Estimated by a model fitted to DFT

With ML-predicted HSE06, we obtain for Al on In's site next to Mg on Zn's site in InGaZnO4 (P2/m) (an ordered alloy) a complex binding energy, Al_In(0) + Mg_Zn(0) → Al_In–Mg_Zn(0) of 0.02 eV.

Calculations on a complex of Hf substituting for Ge and S replacing a Ge atom in diamond-cubic Ge with estimated HSE06 yield a binding energy of the complex formed via Hf_Ge(0) + S_Ge(+2) → Hf_Ge–S_Ge(+2) of 0.65 eV.

Calculations on interstitial Li next to interstitial N in 2H-WSe2 with ML-HSE06 yield a complex binding energy, Li_i(+1) + N_i(0) → Li_i–N_i(+1) of 0.36 eV.

With ML-estimated HSE06, we obtain for a nearest-neighbor pair of a V_Si vacancy and titanium in place of one silicon atom in diamond cubic Si (Fd-3m) (remark: shallow levels aren't counted) a -1/-2 ionization level above the VBM of 0.96 eV.